Surrogate-model predictions

compound  space group  case  theory  remark  result
hafnon (HfSiO4)  -  complex of an iron atom occupying a hafnium site and interstitial beryllium  estimated HSE06  shallow levels aren't counted  transition level for +2/+1 relative to the VBM 0.42 eV
2H-MoS2  P63/mmc  nearest-neighbour pair of Ta occupying one Mo site and Ta on the Mo sublattice  ML-predicted HSE06  -  pair binding energy at total charge -2 -0.54 eV
wurtzite ZnO  -  single Br atom replacing O immediately neighbouring one Be atom in place of a host Zn atom  ML-HSE06  -  binding energy, neutral complex from neutral partners 0.5 eV
wurtzite AlN  -  Ga-on-Al substitution and a single Mn atom replacing Al on neighbouring sites  ML-predicted HSE06  shallow levels aren't counted  charge transition level (+2/+1) below the conduction band minimum 4.92 eV
wurtzite GaN  -  vacant Ga site and Hf at a site normally held by Ga on neighbouring sites  ML-HSE06  shallow levels aren't counted  ε(+1/0) − E_V 0.79 eV
β-Si3N4  -  P occupying one Si site and Zr occupying one Si site on neighbouring sites  estimated HSE06  -  energy lowering upon pairing, P_Si(-1) + Zr_Si(-1) → P_Si–Zr_Si(-2) 0.77 eV
β-Ga2O3  C2/m  Al on Ga's site next to N on O's site  estimated HSE06  -  reaction energy gain for Al_Ga(0) + N_O(0) → Al_Ga–N_O(0) -0.21 eV
diamond-cubic Ge  Fd-3m  nearest-neighbor pair of a Ge vacancy and Bi at a Ge site  ML-estimated HSE06  -  binding energy (attraction positive) for Bi_Ge(+1) + v_Ge(-1) → Bi_Ge–v_Ge(0) 1.33 eV
diamond cubic Si  Fd-3m  Te_Si-Cr_i complex  ML-predicted HSE06  -  complex binding energy for total charge 0 0.75 eV
bixbyite In2O3  -  Li_i-N_i complex  ML-predicted HSE06  shallow levels aren't counted  transition level above valence band (+1/0) 1.63 eV
zinc-blende AlAs  -  nearest-neighbour pair of the Si-on-As substitution and an extra K atom between lattice sites  surrogate HSE06  -  binding energy (positive if they attract) (Fermi level at the valence band's top) 0.5 eV
4H-SiC  -  Zn_Si substitution next to a N interstitial  surrogate HSE06  -  energy released by the reaction Zn_Si(-1) + N_i(+1) → Zn_Si–N_i(0) 2.07 eV
monoclinic HfO2  P21/c  I-on-O substitution next to substitutional Ta on the Hf site  ML-predicted HSE06  -  energy released by the reaction I_O(+7) + Ta_Hf(+1) → I_O–Ta_Hf(+8) -1.25 eV
GaP  -  F_P–V_P complex, q = +1, zinc-blende  ML-HSE06  -  kinetic barrier to long-range diffusion 2.7 eV
zincblende SiGe  -  vanadium-on-Si substitution complexed with interstitial Be, chemically ordered alloy  surrogate HSE06 hybrid DFT  shallow levels aren't counted  (-1/0) CTL above the VBM 0.73 eV
C  -  Au substituting C and migrating via a C vacancy with charge 0, diamond-cubic  ML-estimated HSE06  -  migration barrier 8.84 eV